Machine-learning estimates, not calculations

monoclinic HfO₂ (P2₁/c), Si replacing Hf neighboring Re replacing Hf by estimated HSE06 (remark: shallow levels aren't counted) → (-2/-3) thermodynamic transition level above the valence band edge 5.29 eV